Estimates, from a fitted model

ML-estimated band gap [eV]
DyBr0.15Cl0.85O, 5.6
Cs3As1.98P0.02Cl9, 3.0
La2S7Ir2, 1.1
Tb4TiSe3.96Te0.04O4, 0.22
ZnEu2Si2S6O, 2.6
Ba3Sb3ClO10, 3.7
Ba0.4Ag0.6O, 0.8
AgYLi2Br6, 4.1
Cu0.88Ag0.1Al0.6Ga0.4Se2, 2.2
IrNiSc2O6, 0.8
AuBaSe, 1.5
Mg0.22Zn0.78O, 3.7
Pb0.91Sr0.09Te, 0.43
Li0.4Tl0.6GaS2 [I-42d, tetragonal], 2.9
PdGeSe3, 1.6
Cs2B10H6O19, 6.6